Task: estimate the ML-r²SCAN result for orthorhombic SrCa2MoN4 (strontium calcium molybdenum nitride) [Pmn2_1] (300 K).
Answer: thermal-conductivity-weighted median phonon lifetime 17 ps

Task: estimate the ML-r2SCAN+rVV10 shifted to the HSE06 gap result for monoclinic BiSi2Se6 [P2_1/c].
Answer: optical absorption edge at 1 μm⁻¹ (direct transitions only) 2.0 eV

Q: What does ML-r²SCAN give for orthorhombic La3GeC [Pmc2_1]?
A: The mass per unit volume is 6.2 g/cc.

Q: What does ML-r2SCAN+U give for monoclinic MgNiF5 (magnesium nickel fluoride) [C2/c]?
A: The widest gap in the phonon density of states is 12 cm-1.